Neural-network predictions (not simulated directly):

Calculations on the Al₀.₉₃₇₅Ga₀.₀₆₂₅As₀.₅₆₂₅P₀.₄₃₇₅/Si₀.₂₈₁₂₅Ge₀.₇₁₈₇₅ interface (substrate: Si₀.₇₅Ge₀.₂₅(001)) with ML-HSE06 with spin–orbit coupling yield an estimated energy gap of Al₀.₉₃₇₅Ga₀.₀₆₂₅As₀.₅₆₂₅P₀.₄₃₇₅ of 1.79 eV.
With ML-HSE06 with spin–orbit coupling, we obtain for the In₀.₆₂₅Ga₀.₃₇₅As/indium phosphide interface (substrate: InAs₀.₅P₀.₅(001)) an estimated energy gap of In₀.₆₂₅Ga₀.₃₇₅As of 0.410 eV.
With ML-HSE06 with spin–orbit coupling, we obtain for the Mg₀.₁₂₅Zn₀.₈₇₅O/In₀.₁₂₅Al₀.₈₇₅N interface (substrate: Al₀.₆₈₇₅Ga₀.₃₁₂₅N(101̄0)) an estimated energy gap of Mg₀.₁₂₅Zn₀.₈₇₅O of 2.76 eV.
With ML-HSE06 with spin–orbit coupling, we obtain for the Zn₀.₇₅Mg₀.₂₅Se/GaAs₀.₈₇₅Sb₀.₁₂₅ interface (substrate: In₀.₃₁₂₅Ga₀.₆₈₇₅As(001)) an estimated energy gap of Zn₀.₇₅Mg₀.₂₅Se of 2.44 eV.
Calculations on GaAs0.125P0.875/AlAs0.5P0.5 on GaAs(001) with ML-HSE06 with spin–orbit coupling yield an estimated energy gap of GaAs₀.₁₂₅P₀.₈₇₅ of 1.60 eV.
With ML-HSE06 with spin–orbit coupling, we obtain for the magnesium selenide/In₀.₆₂₅Ga₀.₃₇₅As interface (substrate: Ge(001)) an estimated energy gap of MgSe of 3.35 eV.
Calculations on the In₀.₃₇₅Ga₀.₆₂₅P/Al₀.₀₆₂₅Ga₀.₉₃₇₅As interface (substrate: GaAs(001)) with ML-HSE06 with spin–orbit coupling yield an estimated energy gap of In₀.₃₇₅Ga₀.₆₂₅P of 1.96 eV.
With ML-HSE06 with spin–orbit coupling, we obtain for the Si₀.₄₆₈₇₅Ge₀.₅₃₁₂₅/Ge₀.₉₆₈₇₅Sn₀.₀₃₁₂₅ interface (substrate: Si₀.₂₁₈₇₅Ge₀.₇₈₁₂₅(001)) an estimated energy gap of Si₀.₄₆₈₇₅Ge₀.₅₃₁₂₅ of 0.82 eV.
With ML-HSE06 with spin–orbit coupling, we obtain for Si0.34375Ge0.65625/ZnS0.5Te0.5 on Si(001) an estimated energy gap of Si₀.₃₄₃₇₅Ge₀.₆₅₆₂₅ of 0.73 eV.
Calculations on the Al₀.₁₈₇₅Ga₀.₈₁₂₅As₀.₅₆₂₅P₀.₄₃₇₅/In₀.₆₂₅Al₀.₃₇₅As interface (substrate: GaAs(001)) with ML-HSE06 with spin–orbit coupling yield an estimated energy gap of Al₀.₁₈₇₅Ga₀.₈₁₂₅As₀.₅₆₂₅P₀.₄₃₇₅ of 1.83 eV.
Calculations on the indium phosphide/Cd₀.₀₆₂₅Mg₀.₉₃₇₅Se interface (substrate: GaSb(110)) with ML-HSE06 with spin–orbit coupling yield an estimated energy gap of InP of 0.79 eV.
Calculations on the gallium antimonide/CdS₀.₅Se₀.₅ interface (substrate: In₀.₇₅Al₀.₂₅As(001)) with ML-HSE06 with spin–orbit coupling yield an estimated energy gap of GaSb of 0.69 eV.
With ML-HSE06 with spin–orbit coupling, we obtain for the Al₀.₇₅Ga₀.₂₅As/Si₀.₂₅Ge₀.₇₅ interface (substrate: InP(110)) an estimated energy gap of Al₀.₇₅Ga₀.₂₅As of 1.61 eV.
Calculations on the In₀.₅Ga₀.₅P/In₀.₃₁₂₅Al₀.₆₈₇₅P₀.₈₇₅Sb₀.₁₂₅ interface (substrate: GaAs(001)) with ML-HSE06 with spin–orbit coupling yield an estimated energy gap of In₀.₅Ga₀.₅P of 1.94 eV.
Calculations on the In₀.₃₇₅Ga₀.₆₂₅As/Al₀.₁₈₇₅Ga₀.₈₁₂₅As₀.₇₅P₀.₂₅ interface (substrate: Al₀.₄₃₇₅Ga₀.₅₆₂₅As(001)) with ML-HSE06 with spin–orbit coupling yield an estimated energy gap of In₀.₃₇₅Ga₀.₆₂₅As of 0.81 eV.
Calculations on the In₀.₅Ga₀.₅As/AlAs₀.₂₅P₀.₇₅ interface (substrate: InP(001)) with ML-HSE06 with spin–orbit coupling yield an estimated energy gap of In₀.₅Ga₀.₅As of 0.65 eV.